Within ML-r2SCAN+rVV10 shifted to the HSE06 gap, MgIn2Se4 (I-4) is found to have an index of refraction at 589 nm of 2.7.

O3PRh (Pnma) (T = 300 K) was studied in ML-r2SCAN meta-GGA, where its τ_median of heat-conducting phonons equals 14 ps.

TiCuMg (P-62m) was studied in ML-r2SCAN meta-GGA, where its resistivity–mean free path product along the best axis equals 13 ×10⁻¹⁶ Ω m².

Within ML-r2SCAN meta-GGA, Ba4Cu3ScSi4Zr4 (P6_3mc) is found to have a −Re(ε)/Im(ε) at a wavelength of 633 nm of 0.0.

bismuth oxychloride (P4/nmm) was studied in ML-r2SCAN+D4, where its density equals 7.8 g/cm3.

Within ML-r2SCAN meta-GGA, SrNi2Rh (R-3m) is found to have a ρλ product along the least favorable axis of 55 ×10⁻¹⁶ Ω m².

MnO6Se2Sr (R-3) was studied in ML-r2SCAN meta-GGA, where its me* along c equals 5 mₑ.

Within ML-r2SCAN+rVV10, Cu3TaSe4(110) deposited on BaSnO3(110) is found to have an interfacial dipole energy of 0.2 eV.